Estimates for ideal, clean interfaces

With ML-r2SCAN+rVV10, we obtain for Cd (0001) on a rutile-type TiO2 (100) substrate (remark: this method failed a lab check: a work of adhesion's change between two substrates) an ideal work of separation of 0.5 J m⁻².
With ML-r2SCAN+rVV10, we obtain for Pmmn RuB2(100) on Pn-3m SiC2N4(111) (remark: this method failed a lab check: work of separation) an ideal work of separation of 1.47 J m⁻².
With ML-r2SCAN+rVV10, we obtain for Cmcm ScGe2 (010) deposited on I4/mmm Mn2Au (001) an ideal work of separation of 2.9 J m⁻².
With ML-r2SCAN+rVV10, we obtain for P6/mmm LaZn5 (0001) deposited on F-43m AlP (110) (remark: this method failed a lab check: work of separation) an ideal work of separation of 1.48 J m⁻².
Calculations on P63/mmc Tl(10-11) on F-43m CdTe(100) with ML-r2SCAN+rVV10 (remark: this method failed a lab check: work of separation) yield an ideal work of separation of 0.5 J m⁻².
Calculations on Pnma YCuS2 (100) deposited on P4/nmm CaHBr (001) with ML-r2SCAN+rVV10 yield an ideal work of separation of 0.28 J m⁻².
With ML-r2SCAN+rVV10, we obtain for Fm-3m NiSi2 (111) deposited on I4/mmm In (001) an ideal work of separation of 1.42 J m⁻².
Calculations on Cmcm NbB (010) deposited on P-6m2 WC (11-20) with ML-r2SCAN+rVV10 yield an ideal work of separation of 4.62 J m⁻².
Calculations on P42/n Hf3Ge (100) deposited on Fm-3m TiN (100) with ML-r2SCAN+rVV10 yield an ideal work of separation of 2.77 J m⁻².
With ML-r2SCAN+rVV10, we obtain for Fm-3m Rh(111) on Pnma PtSi(011) an ideal work of separation of 3.8 J m⁻².
Calculations on Ia-3 Mg3P2 (110) deposited on F-43m TaRuSb (110) with ML-r2SCAN+rVV10 yield an ideal work of separation of 2.13 J m⁻².
Calculations on Cmce BaB2Se6 (001) deposited on I4/mcm TlInSe2 (110) with ML-r2SCAN+rVV10 yield an ideal work of separation of 0.3 J m⁻².
Calculations on R-3m La2GeI2(0001) on P43212 Cu2S(102) with ML-r2SCAN+rVV10 yield an ideal work of separation of 0.26 J m⁻².
Calculations on R-3m PdCoO2 (0001) deposited on Fm-3m LaMg3 (110) with ML-r2SCAN+rVV10 yield an ideal work of separation of 4.97 J m⁻².
Calculations on CuPd (110) on a CaTiO3 (001) substrate with ML-r2SCAN+rVV10 (remark: this method failed a lab check: a work of adhesion's change between two substrates) yield an ideal work of separation of 1.17 J m⁻².
Calculations on Ca(111) on LaAlO3(10−10) (rhombohedral perovskite structure) with ML-r2SCAN+rVV10 (remark: this method failed a lab check: a work of adhesion's change between two substrates) yield an ideal work of separation of 1.11 J m⁻².
Calculations on Fm-3m ZrN(100) on Pm-3m LaPb3(110) with ML-r2SCAN+rVV10 yield an ideal work of separation of 1.22 J m⁻².
Calculations on F-43m CdS (110) deposited on Fm-3m PbTe (110) with ML-r2SCAN+rVV10 yield an ideal work of separation of 0.42 J m⁻².
Calculations on R-3m RbErO2 (0001) deposited on R-3m Al4C3 (0001) with ML-r2SCAN+rVV10 yield an ideal work of separation of 0.3 J m⁻².
Calculations on Pnma ZrGe (001) deposited on I4/mcm Nb5Ge3 (110) with ML-r2SCAN+rVV10 yield an ideal work of separation of 3.1 J m⁻².
With ML-r2SCAN+rVV10, we obtain for C2/m BiSe2 (100) deposited on Pnnm In4Se3 (010) an ideal work of separation of 0.44 J m⁻².
Calculations on Mo (110) on an YAlO3 (100) substrate with ML-r2SCAN+rVV10 (remark: this method failed a lab check: a work of adhesion's change between two substrates) yield an ideal work of separation of 1.86 J m⁻².
With ML-r2SCAN+rVV10, we obtain for P63/mmc NiSb(10-11) on Fm-3m Rh(100) an ideal work of separation of 3.35 J m⁻².
Calculations on Fd-3m Fe3O4 (100) deposited on Pnnm FeAs2 (101) with ML-r2SCAN+rVV10 (remark: this method failed a lab check: work of separation) yield an ideal work of separation of 1.84 J m⁻².
Calculations on Fm-3m YB12 (100) deposited on Pm-3m YAg (100) with ML-r2SCAN+rVV10 yield an ideal work of separation of 3.97 J m⁻².
With ML-r2SCAN+rVV10, we obtain for Pm-3m ScPd3(111) on Fm-3m ZrO2(111) (remark: this method failed a lab check: work of separation) an ideal work of separation of 1.43 J m⁻².
With ML-r2SCAN+rVV10, we obtain for Pnma PtSi (100) deposited on P-6m2 WN (10-12) an ideal work of separation of 4.45 J m⁻².
Calculations on Hf (0001) on a Sc-terminated ScB2 (11−21) substrate with ML-r2SCAN+rVV10 (remark: this method has passed no lab check, and failed one on pairs that react) yield an ideal work of separation of 2.68 J m⁻².
With ML-r2SCAN+rVV10, we obtain for Fm-3m Au(111) on I4/mmm TiAl3(001) an ideal work of separation of 3.39 J m⁻².
With ML-r2SCAN+rVV10, we obtain for P63/mmc V2AlC(0001) on Im-3m Ir3Ge7(110) an ideal work of separation of 4.13 J m⁻².
Calculations on P4/nmm BaHBr (001) deposited on P-3m1 SrMg2N2 (0001) with ML-r2SCAN+rVV10 yield an ideal work of separation of 0.29 J m⁻².
With ML-r2SCAN+rVV10, we obtain for P-3m1 Ta2C (01-11) deposited on Fm-3m Rb2S (110) (remark: this method failed a lab check: work of separation) an ideal work of separation of 1.2 J m⁻².